Estimates for ideal, clean interfaces

ML-r2SCAN+rVV10 run on Pt2Si3(0001) [P63/mmc]/Ba2ZnAs2(110) [Ibam] (remark: this method failed a lab check: work of separation) finished: ideal work of separation (W_sep) = 1.14 J/m^2
ML-r2SCAN+rVV10 run on W(111) [Im-3m]/PtGe(001) [Pnma] finished: ideal work of separation (W_sep) = 3.79 J/m^2
ML-r2SCAN+rVV10 run on CdCN2(01-12) [R-3m]/PbTe(100) [Fm-3m] finished: ideal work of separation (W_sep) = 0.39 J/m^2
ML-r2SCAN+rVV10 run on Ni2In3(0001) [P-3m1]/PrH2(111) [Fm-3m] finished: ideal work of separation (W_sep) = 1.41 J/m^2